# Predictions of a model fitted to DFT for possibly hypothetical materials (not first-principles results)

When Ti₂Ni₃V₄WS₁₆ (space group P-42₁m, no. 113) is calculated with ML-r²SCAN+rVV10, the highest magnetic moment on any atom is 1.40 μ_B.
We ran ML-r²SCAN on Ti₃Rh₂Al (space group P4/mmm, no. 123) and found that its CIELAB lightness L* is 77.0.
We ran ML-HSE06 + SOC on the InAs₀.₆₈₇₅Sb₀.₃₁₂₅/indium antimonide heterojunction on a (110) GaSb substrate and found that its predicted energy gap of InAs₀.₆₈₇₅Sb₀.₃₁₂₅ is 0.092 eV.
When AgCu2BiF8 (space group P-1) is calculated with ML-r²SCAN, the electron effective mass mn* (density of states) is 14.3 m_0.